Q: What does ML-r2SCAN+rVV10 give for Ga2AlP3 (space group P-1)?
A: The bulk modulus is 89 GPa.